Compound, Theory, Ec − EF at the interface [eV]
tin (100)/gallium phosphate (01−12) stack, ML-r²SCAN+rVV10 with HSE06 band edges, 2.4
Cd(0001) on Sc2Si2O7(110) (thortveitite structure), ML-r²SCAN+rVV10 with HSE06 band edges, 1.6
indium (101)/scandium disilicate (110) stack, ML-r²SCAN+rVV10 with HSE06 band edges, 1.6
RuAl(110) on NaTaO3(120) (orthorhombic perovskite structure), ML-r²SCAN+rVV10 with HSE06 band edges, 0.3